Crystal  Functional  Interfacial energy [J/m²]
CrPt3 on InGaP2(110)  ML-r²SCAN  0.1
Zr on 4H-SiC(000-1)  ML-r²SCAN  -0.7
3C-SiC(110) with a PtGe overlayer  ML-r²SCAN  1.6
InP(001) with a Pd2B overlayer  ML-r²SCAN  0.5
InAlAs2(110) with a Pt2Si overlayer  ML-r²SCAN  0.7
6H-SiC(0001) with a PdCoO2 overlayer  ML-r²SCAN  -3.8
YB2 on AlAs(001)  ML-r²SCAN  0.5
α-Ga2O3(0001) with a Pd3Pb overlayer  ML-r²SCAN  1.4